Machine-learning estimates:

compound; symmetry; system; theory; result
Zr2ZnFe8Al; P3m1; -; ML-r²SCAN; ρ_calc 7.22 g/cm³
Ac4Se3S3; Pmc2_1; at a temperature of 300 K; ML-r2SCAN+rVV10; frequency at which the normalised accumulated lattice thermal conductivity reaches 50% 37.9 1/cm
AgRhO2; R-3m; at 300 K; ML-r²SCAN; frequency at which the normalised accumulated lattice thermal conductivity reaches 90% 237 1/cm
BaSrCuO3; C2/m; -; ML-r²SCAN; second-order elastic constant C12 70 GPa